Surrogate-model predictions

We ran ML-r2SCAN+rVV10 on TiGe2(001) on top of NiSi2(111) and found that its interfacial work of separation is 2.13 J/m^2.
We ran ML-r2SCAN+rVV10 on Fe3O4(100) on top of NiB(110) and found that its interfacial work of separation is 2.14 J/m^2.
When ScF3(110) on top of TiPtGe(100) is calculated with ML-r2SCAN+rVV10, the interfacial work of separation is 1.07 J/m^2.
When YB2(10-10) on top of Ge(110) is calculated with ML-r2SCAN+rVV10 (remark: this method failed a lab check: work of separation), the interfacial work of separation is 2.61 J/m^2.